Surrogate-model predictions

## Ir(111) in contact with Sr-terminated SrVO3(001)
ML-predicted r²SCAN+rVV10 results
remark: this method has passed no lab check, and failed one on pairs that react
interfacial cleavage energy: 1.5 J/m²